ML-DFT-r2SCAN predicts that Nb12Bi3W10C5 (space group P-3m1) has an intrinsic resistivity at 300 K of 36.6 uOhm cm.
ML-DFT-PBEsol predicts that Ni8In2P (space group P4/mmm) has an intrinsic resistivity at 300 K of 20.6 uOhm cm.